## Ga2CaO4 in P21/m
ML-r2SCANh results
ε_inf: 3.44

## bilayer TiSe5
ML-r2SCAN+rVV10 results
remark: this method failed a lab check
work of adhesion: 0.288 J/m2

## Nb2Bi2Se4Cl3O14 in C2/m
ML-r2SCAN+rVV10 results
m_h*: 7.2 m0

## In0.25Ga0.75As0.4375N0.5625/In0.125Al0.6875Ga0.1875Sb heterojunction, pseudomorphic on InAs(110)
ML-HSE06 + spin-orbit coupling results
remark: this method failed a lab check
conduction band offset E_c(In0.125Al0.6875Ga0.1875Sb) − E_c(In0.25Ga0.75As0.4375N0.5625): 1.34 eV

## P-4m2 CdZnTe2(001) [zincblende (100)] on F-43m GaAs(110)
ML-r2SCAN+rVV10 with HSE06 band edges results
valence band offset E_v(CdZnTe2) − E_v(GaAs): 0.04 eV

## CdCsBrO5 in I4cm
ML-r2SCAN meta-GGA results
estimated band gap: 2.25 eV

## PdDy2Zr(100) slab in Pnma
ML-r2SCAN meta-GGA results
work function Φ: 3.04 eV

## HfBa2K2O6 in C2/m
ML-r2SCAN meta-GGA results
CBM effective mass: 1.34 m0